{"compound": "AgTaO3/KNbO3 interface on a (001) La0.5Bi0.5GaO3 substrate", "method": "an ML model of a dielectric-dependent hybrid + SOC", "remark": "this method failed a lab check", "valence band lineup (AgTaO3 measured from KNbO3) [eV]": 0.7}
{"compound": "ErPt2 deposited on 3C-SiC(110)", "method": "ML-r²SCAN", "interfacial energy per unit area (γ_int) [J/m^2]": 1.7}
{"compound": "La2TeO6 (lanthanum orthotellurate)", "space_group": "P321", "system": "tellurium antisite on the lanthanum site", "method": "ML-r2SCAN with HSE06 band edges", "remark": "further charges may be stable", "charge-state transition level (+1/0) referenced to the VBM [eV]": 3.4}
{"compound": "MgPSe4", "space_group": "C2/m", "method": "ML-r2SCAN+rVV10", "remark": "without LO-TO splitting", "highest optical phonon frequency at Γ [cm^-1]": 454}